Estimated by a model fitted to DFT

Q: What does ML-estimated HSE06 give for the nearest-neighbour configuration of the V_O defect and N substituting for O in monoclinic HfO2?
A: The binding energy associated with N_O(+4) + v_O(+2) → N_O–v_O(+6) is -1.09 eV.

Task: estimate the estimated HSE06 result for the 1NN complex of a single Au atom replacing Si with the Cu interstitial in diamond cubic Si in Fd-3m.
Answer: E_B (neutral) 1.22 eV

Q: What does surrogate HSE06 give for a nearest-neighbor pair of an In_Mo substitution and C at a S site in bulk 2H-MoS2?
A: The binding energy at E_F = the valence band's top is 0.46 eV.

Task: estimate the surrogate HSE06 result for Ti substituting for Ge paired with interstitial Ni at nearest-neighbour distance in alpha-quartz GeO2 in P3121.
Answer: binding energy (positive if they attract) (Ti_Ge(0) + Ni_i(+1) → Ti_Ge–Ni_i(+1)) 0.17 eV

Q: What does surrogate HSE06 give for substitutional Ta on the Ga site adjacent to Lu at a site normally held by Ga in β-Ga2O3?
A: The binding energy of the +1 complex is 0.12 eV.

Task: estimate the surrogate HSE06 result for Zr at a Si site paired with interstitial O in zinc-blende SiGe (an ordered alloy).
Answer: binding energy of the complex formed via Zr_Si(0) + O_i(0) → Zr_Si–O_i(0) 0.41 eV

Q: What does ML-estimated HSE06 give for the Cd-on-Si substitution adjacent to one F atom in an interstitial position in α-quartz SiO2?
A: The binding energy (Fermi level at the conduction band's bottom) is -1.15 eV.

Task: estimate the ML-estimated HSE06 result for nitrogen in place of one oxygen atom paired with a H_i interstitial in rutile SnO2.
Answer: binding energy in the neutral charge state 1.92 eV

Q: What does surrogate HSE06 give for rhenium on the aluminum site beside oxygen substituting for aluminum in α-Al2O3?
A: The Fermi-level-dependent binding energy at the conduction band's bottom is 0.82 eV.

Task: estimate the estimated HSE06 result for Ca substituting for Zr next to the Zr vacancy in ZrSiO4 in I41/amd.
Answer: defect-pair binding energy for Ca_Zr(-1) + v_Zr(+1) → Ca_Zr–v_Zr(0) 1.43 eV

Task: estimate the surrogate HSE06 result for substitutional Zn on the Zr site and substitutional Zn on the Zr site side by side in monoclinic ZrO2.
Answer: pair binding energy for a Fermi level at the conduction band's bottom -0.48 eV

Q: What does ML-HSE06 give for a Mg_Si substitution paired with Ta on the Si site in Si2N2O in Cmc21?
A: The binding energy (positive if they attract) (between neutral defects) is 4.39 eV.

Task: estimate the estimated HSE06 result for one Ge atom in place of a host Ga atom directly beside Hf at a site normally held by Ga in wurtzite GaN in P63mc.
Answer: binding energy (Fermi level at the conduction band's bottom) -0.43 eV

Q: What does surrogate HSE06 give for a complex of K at a site normally held by Ga and one C atom in place of a host As atom at nearest-neighbour separation in zinc-blende GaAs?
A: The neutral-state association energy is 0.77 eV.

Q: What does ML-HSE06 give for Mn on Al's site next to O on N's site in wurtzite AlN in P63mc?
A: The complex binding energy for total charge +2 is -0.46 eV.

Task: estimate the ML-predicted HSE06 result for a complex of Ta substituting for Zn and a vacancy on the O site in wurtzite ZnO.
Answer: neutral complex dissociation energy 0.17 eV

Q: What does ML-HSE06 give for C substituting for Ge next to substitutional F on the Ge sublattice in diamond-cubic Ge in Fd-3m?
A: The binding energy (positive if they attract) (C_Ge(0) + F_Ge(-1) + e⁻ → C_Ge–F_Ge(-2)) is 0.92 eV.

Task: estimate the surrogate HSE06 result for a Li atom occupying a Cd site paired with a H_i interstitial in zinc-blende CdTe.
Answer: neutral binding energy 2.15 eV

Task: estimate the ML-estimated HSE06 result for a complex of Ag on the B site and substitutional Mo on the B sublattice in h-BN.
Answer: complex binding energy with E_F at the valence band's top 0.97 eV

Q: What does estimated HSE06 give for the Ag_Zn substitutional defect directly beside a single F interstitial in cubic ZnSe?
A: The energy gain upon Ag_Zn(-1) + F_i(-1) → Ag_Zn–F_i(-2) is -0.27 eV.

Q: What does ML-HSE06 give for B on the Si sublattice adjacent to an interstitial Be atom in hafnon, HfSiO4?
A: The binding energy (positive if they attract) (B_Si(-1) + Be_i(+2) → B_Si–Be_i(+1)) is 2.03 eV.

Q: What does estimated HSE06 give for Cd on Cu's site next to P on Cu's site in Cu2O in Pn-3m?
A: The binding energy evaluated at mid-gap is 0.46 eV.

Q: What does ML-estimated HSE06 give for sodium replacing a magnesium atom beside chlorine substituting for oxygen in rock-salt MgO?
A: The pair binding energy for a Fermi level at mid-gap is 0.65 eV.

Task: estimate the estimated HSE06 result for a Be_W substitution next to a vacant W site in tungstenite (WS2) in P63/mmc.
Answer: binding energy associated with Be_W(-2) + v_W(-1) → Be_W–v_W(-3) 0.3 eV